Machine-learning estimates for real and hypothetical materials

* orthorhombic Hf2AlSi2 (Immm, orthorhombic), Va_Si^×, Si-rich regime: ML-DFT-r2SCAN E_f 1.72 eV
* Cu2ScTiO4 (P-3m1), neutral Cu vacancy, Cu-rich: ML-DFT-r2SCAN E_f 0.30 eV
* tetragonal Sr2Pd4CuIn3 (P-4m2, tetragonal), Va_Pd^×, Pd-rich regime: ML-DFT-r2SCAN E_f 1.09 eV
* orthorhombic AgInO2 (Pna2_1, orthorhombic), Va_In^×, In-rich regime: ML-DFT-r2SCAN E_f 6.62 eV